ML estimates for materials that may not exist (not simulated directly)

amorphous Al55Mg20Hf16Si9 oxynitride with 63% N by ML-r²SCAN+rVV10 (remark: a learned potential made the glass) → dens. 4.48 g/cm3
melt-quenched amorphous silicon bismuth oxynitride (Si<sub>0.92</sub>Bi<sub>0.08</sub>O<sub>1.761</sub>N<sub>0.133</sub>) by ML-r²SCAN+rVV10 (remark: a learned potential made the glass) → dens. 2.74 g/cm3
amorphous As31Ga11Te58 by ML-r²SCAN+rVV10 (remark: a learned potential made the glass) → dens. 5.35 g/cm3
melt-quenched amorphous Ti<sub>0.7</sub>Mg<sub>0.3</sub>O<sub>x</sub> by ML-r²SCAN+rVV10 (remark: a learned potential made the glass) → dens. 3.75 g/cm3